Machine-learning estimates, not calculations

Q: What does estimated r2SCAN+rVV10 give for P6/mmm TaB2(0001) on R-3m TlSbTe2(0001) (remark: this method failed a lab check: work of separation)?
A: The ideal work of separation (W_sep) is 1.07 J/m².

Q: What does estimated r2SCAN+rVV10 give for a film of SrPd5(10-10) [P6/mmm] on ZnS(10-10) [P63mc] [4H polytype] (remark: this method failed a lab check: work of separation)?
A: The ideal work of separation (W_sep) is 1.49 J/m².

Q: What does estimated r2SCAN+rVV10 give for Fm-3m Ni(100) on P63/mcm Ti5Si3(10-10)?
A: The ideal work of separation (W_sep) is 5.4 J/m².

Task: estimate the estimated r2SCAN+rVV10 result for a film of YSi(010) [Cmcm] on Mg2Ge(111) [Fm-3m] (remark: this method failed a lab check: work of separation).
Answer: ideal work of separation (W_sep) 1.44 J/m²

Q: What does estimated r2SCAN+rVV10 give for Pm-3m NbRh3(100) on P-3m1 Pr2O3(0001) (remark: this method failed a lab check: work of separation)?
A: The ideal work of separation (W_sep) is 1.92 J/m².

Task: estimate the estimated r2SCAN+rVV10 result for C2/m Ni3Sn4(100) on P63/mmc Pm(0001).
Answer: ideal work of separation (W_sep) 3.17 J/m²

Task: estimate the estimated r2SCAN+rVV10 result for the monoclinic tungsten trioxide-type WO3(010)–Mo(110) interface (remark: this method failed a lab check: a work of adhesion's change between two substrates).
Answer: separation work 1.95 J/m²

Q: What does estimated r2SCAN+rVV10 give for a film of Pt3Si(11-1) [C2/m] on TiAl(110) [P4/mmm]?
A: The ideal work of separation (W_sep) is 4.3 J/m².

Q: What does estimated r2SCAN+rVV10 give for a film of Pd(111) [Fm-3m] on K2PtCl6(100) [Fm-3m] (remark: this method failed a lab check: work of separation)?
A: The ideal work of separation (W_sep) is 0.42 J/m².

Q: What does estimated r2SCAN+rVV10 give for Pm-3m PrCd(111) on I4/mmm Sr2ZnN2(001) (remark: this method failed a lab check: work of separation)?
A: The ideal work of separation (W_sep) is 1.35 J/m².

Q: What does estimated r2SCAN+rVV10 give for a film of YSi2(10-10) [P6/mmm] on SrF2(110) [Fm-3m] (remark: this method failed a lab check: work of separation)?
A: The ideal work of separation (W_sep) is 0.29 J/m².

Task: estimate the estimated r2SCAN+rVV10 result for a film of TbHg(111) [Pm-3m] on B6O(0001) [R-3m] (remark: this method failed a lab check: work of separation).
Answer: ideal work of separation (W_sep) 3.5 J/m²

Q: What does estimated r2SCAN+rVV10 give for a film of PdHg(110) [P4/mmm] on WC(11-20) [P-6m2]?
A: The ideal work of separation (W_sep) is 2.64 J/m².

Q: What does estimated r2SCAN+rVV10 give for Fd-3m La2Hf2O7(110) on Pnma LaGaO3(100)?
A: The ideal work of separation (W_sep) is 1.09 J/m².

Q: What does estimated r2SCAN+rVV10 give for P63/mmc Zn(0001) on F-43m InSb(100) (remark: this method failed a lab check: work of separation)?
A: The ideal work of separation (W_sep) is 0.78 J/m².

Q: What does estimated r2SCAN+rVV10 give for a film of NiAl(110) [Pm-3m] on NiBr2(0001) [R-3m] (remark: this method failed a lab check: work of separation)?
A: The ideal work of separation (W_sep) is 0.31 J/m².

Task: estimate the estimated r2SCAN+rVV10 result for a film of LuMg(100) [Pm-3m] on WSi2(001) [I4/mmm].
Answer: ideal work of separation (W_sep) 3.68 J/m²

Task: estimate the estimated r2SCAN+rVV10 result for a film of BaMoO4(101) [I41/a] on SrAu2O4(112) [I41/a].
Answer: ideal work of separation (W_sep) 0.56 J/m²

Task: estimate the estimated r2SCAN+rVV10 result for Bi(0001) on PbO(001) (litharge structure) (remark: this method failed a lab check: a work of adhesion's change between two substrates).
Answer: separation work 0.31 J/m²

Task: estimate the estimated r2SCAN+rVV10 result for a film of YGe3(001) [Cmcm] on MoB2(10-11) [R-3m].
Answer: ideal work of separation (W_sep) 3.29 J/m²

Q: What does estimated r2SCAN+rVV10 give for I4/mmm MoSi2(101) on P63/mmc Tl(10-11)?
A: The ideal work of separation (W_sep) is 1.4 J/m².

Task: estimate the estimated r2SCAN+rVV10 result for a film of Sn(110) [I41/amd] on Cd(10-11) [P63/mmc].
Answer: ideal work of separation (W_sep) 1.19 J/m²

Q: What does estimated r2SCAN+rVV10 give for a film of Co2AlSi2(0001) [P-3m1] on YCu5(10-10) [P6/mmm]?
A: The ideal work of separation (W_sep) is 3.19 J/m².

Q: What does estimated r2SCAN+rVV10 give for a film of ScAs(100) [Fm-3m] on Ti3InN(100) [Pm-3m]?
A: The ideal work of separation (W_sep) is 2.06 J/m².